Estimated by a model fitted to DFT

| Formula | Case | Functional | Binding energy when E_F lies at mid-gap [eV] |
|---|---|---|---|
| bixbyite Sc2O3 | P on Sc's site next to a vacancy of O | estimated HSE06 | -0.07 |